| crystal | space group | case | method | remark | result |
|---|---|---|---|---|---|
| Tl4Cu3Au2O12 | I4_1/amd | - | ML-r²SCAN+U | - | compression modulus 123 GPa |
| InVI3 | P6_3/mmc | at 300 kelvin | ML-r²SCAN+U+rVV10 | - | k_L (no isotope scattering) 0.8 W/(m K) |
| As(0001) contact to monolayer GeS | - | - | ML-r²SCAN+rVV10 with HSE06 band edges | this method failed a lab check | n-type barrier height 1.3 eV |
| Mg3Ta/a-HfO2 | - | - | ML-r²SCAN | a learned potential made the glass | work of separation W_sep without relaxation 1.9 J m-2 |
| amorphous 71SiO2–20Al2O3–9Ta2O5 (mol%) | - | - | ML-r²SCAN | a learned potential made the glass | formation energy -3.0 eV per atom |
| Al0.5Ga0.5As0.625Sb0.375/GaAs0.75Sb0.25 on InP(001) | - | - | ML-HSE06+SOC | this method failed a lab check | hole barrier from Al0.5Ga0.5As0.625Sb0.375 into GaAs0.75Sb0.25 -0.2 eV |
| Sr4As2O(101) (I4/mmm)/Bi2O2Se(103) (I4/mmm) heterointerface | - | - | ML-r²SCAN+rVV10 with HSE06 band edges | - | hole barrier from Sr4As2O into Bi2O2Se 0.9 eV |
| CaGe2O5(100) (P-1) on top of Ru(0001) (P6_3/mmc), lattice match 4 | - | - | ML-r²SCAN+rVV10 | this method failed a lab check | work of separation per unit area 1.8 J m-2 |
| In2Sb2S | R-3m | (0001) surface | an ML model of the study of adsorption in HSE06+D4 (starting from r²SCAN's structures) | - | energy change on sulfur adsorption using the HSE06 hybrid functional with Grimme's D4 dispersion 0.6 eV |
| Ba4NaAuO6 | Cmcm | Au vacancy (VAu) | ML-HSE06 | further charges may be stable | charge-state transition level (+/0) referenced to the VBM 0.9 eV |
| a-Ge49Sb51 | - | - | ML-r²SCAN+rVV10 | a learned potential made the glass | density 5.7 g/cm^3 |
| Ir | P4132 | dilute Sr solute | ML-r²SCAN | - | dissolution energy from the elemental solute 3.7 eV |